Estimates for ideal, clean interfaces

Rb$_{2}$TeCl$_{6}$(111) with a Pd(111) overlayer by estimated r2SCAN+rVV10 (remark: this method failed a lab check: work of separation) -> work of separation 0.55 J/m²
P6/mmm YbSi2(11-20) on Fm-3m PbSe(100) by estimated r2SCAN+rVV10 (remark: this method failed a lab check: work of separation) -> work of separation 0.83 J/m²